A fitted model's guesses

Formula, Space group, System, Theory, Remark, Result
La3CuGeS7, P63, "Mg on Cu's site, in the growth that favours it most", ML-r2SCAN with HSE06 band edges, further charges may be stable, E_form (E_F at midgap) 0.4 eV
ErCuS2, Pnma, "Mn on Er's site, in the growth that favours it most", ML-r2SCAN with HSE06 band edges, further charges may be stable, E_form (E_F at midgap) 0.0 eV
OZn, P63mc, N(O), "an ML model of the study of a defect (r2SCAN, against HSE06's band edges)", further charges may be stable, ΔH_f of the defect at E_F = E_VBM + E_g/2 in its most favorable growth limit 2.4 eV
Br4Mo3S7, R-3m, "V(S), in the growth that favours it most", ML-r2SCAN with HSE06 band edges, further charges may be stable, E_form (E_F at midgap) 1.0 eV
InO4V, P2/c, "Ni(In), in the growth that favours it most", ML-r2SCAN with HSE06 band edges, further charges may be stable, E_form (E_F at midgap) 1.1 eV
Zn4Se3S, R3m, "Li on Zn's site, in the growth that favours it most", ML-r2SCAN with HSE06 band edges, further charges may be stable, E_form (E_F at midgap) -0.2 eV
BeCdS2, Pmc21, "V(S), in the growth that favours it most", ML-r2SCAN with HSE06 band edges, further charges may be stable, E_form (E_F at midgap) 1.3 eV
BaIBr, Pnma, Te on I's site, "an ML model of the study of a defect (r2SCAN+rVV10, against HSE06's band edges)", further charges may be stable, ΔH_f of the defect at E_F = E_VBM + E_g/2 in its most favorable growth limit 0.6 eV
As2BaSr2, P-3m1, "As(i), in the growth that favours it most", ML-r2SCAN with HSE06 band edges, further charges may be stable, E_form (E_F at midgap) 1.9 eV
Bi2La4O10Ra, P21/c, "V(Bi), in the growth that favours it most", ML-r2SCAN with HSE06 band edges, further charges may be stable, E_form (E_F at midgap) 0.9 eV
CaO, Fm-3m, H(i), "an ML model of the study of a defect (r2SCAN, against HSE06's band edges)", further charges may be stable, ΔH_f of the defect at E_F = E_VBM + E_g/2 in its most favorable growth limit 1.7 eV
B2CaS5Sr, C2, "V(S), in the growth that favours it most", ML-r2SCAN with HSE06 band edges, further charges may be stable, E_form (E_F at midgap) 2.8 eV
TmHO, P-43m, "interstitial O, in the growth that favours it most", ML-r2SCAN with HSE06 band edges, further charges may be stable, E_form (E_F at midgap) 2.0 eV
Al2O3, R-3c, Fe(Al), "an ML model of the study of a defect (r2SCAN, against HSE06's band edges)", further charges may be stable, ΔH_f of the defect at E_F = E_VBM + E_g/2 in its most favorable growth limit 0.7 eV
BLiO4Si, I-4, "Ta(Si), in the growth that favours it most", ML-r2SCAN with HSE06 band edges, further charges may be stable, E_form (E_F at midgap) 1.5 eV
O6SrTa2, Amm2, "V(O), in the growth that favours it most", ML-r2SCAN with HSE06 band edges, further charges may be stable, E_form (E_F at midgap) -2.3 eV
GaInMgS4, P1, "S(Ga), in the growth that favours it most", ML-r2SCAN+rVV10 with HSE06 band edges, further charges may be stable, E_form (E_F at midgap) 2.3 eV
Zn4TeSe3, P-43m, "N on Se's site, in the growth that favours it most", ML-r2SCAN+rVV10 with HSE06 band edges, further charges may be stable, E_form (E_F at midgap) 1.5 eV
Ba2HfO4, I4/mmm, "Pr on Ba's site, in the growth that favours it most", ML-r2SCAN with HSE06 band edges, further charges may be stable, E_form (E_F at midgap) -1.0 eV
Ca3PbS4, R-3m, "V(S), in the growth that favours it most", ML-r2SCAN with HSE06 band edges, further charges may be stable, E_form (E_F at midgap) 2.1 eV
P3Ru, P-1, "O(P), in the growth that favours it most", ML-r2SCAN with HSE06 band edges, further charges may be stable, E_form (E_F at midgap) 2.1 eV
MgZn3S4, I-42m, "Li on Zn's site, in the growth that favours it most", ML-r2SCAN with HSE06 band edges, further charges may be stable, E_form (E_F at midgap) 0.0 eV
As2Ga4SnTe, I-42m, F(i), "an ML model of the study of a defect (r2SCAN+rVV10, against HSE06's band edges)", further charges may be stable, ΔH_f of the defect at E_F = E_VBM + E_g/2 in its most favorable growth limit 1.1 eV
GeLi2S4Zn, I-42m, "V(Li), in the growth that favours it most", ML-r2SCAN with HSE06 band edges, further charges may be stable, E_form (E_F at midgap) 0.5 eV
Ca2HgN2, I4/mmm, Mo(Ca), "an ML model of the study of a defect (r2SCAN, against HSE06's band edges)", further charges may be stable, ΔH_f of the defect at E_F = E_VBM + E_g/2 in its most favorable growth limit 3.7 eV
O3TaZn, P-31m, "Ti(Ta), in the growth that favours it most", ML-r2SCAN with HSE06 band edges, further charges may be stable, E_form (E_F at midgap) 0.0 eV
HgO4U, Pbcm, "Sm(Hg), in the growth that favours it most", ML-r2SCAN with HSE06 band edges, further charges may be stable, E_form (E_F at midgap) 1.0 eV
CaMg2Sb2, P-3m1, "Mg(Ca), in the growth that favours it most", ML-r2SCAN+rVV10 with HSE06 band edges, further charges may be stable, E_form (E_F at midgap) 0.2 eV
CMgO3, Pmmn, "V(Mg), in the growth that favours it most", ML-r2SCAN with HSE06 band edges, further charges may be stable, E_form (E_F at midgap) 0.2 eV
B9MgN, R-3m, "O(N), in the growth that favours it most", ML-r2SCAN with HSE06 band edges, further charges may be stable, E_form (E_F at midgap) 0.2 eV
In2S7SnSr2, P21/m, S(i), "an ML model of the study of a defect (r2SCAN, against HSE06's band edges)", further charges may be stable, ΔH_f of the defect at E_F = E_VBM + E_g/2 in its most favorable growth limit 1.1 eV
Ag2BeGeS4, I-4, "Ge(Be), in the growth that favours it most", ML-r2SCAN with HSE06 band edges, further charges may be stable, E_form (E_F at midgap) 1.2 eV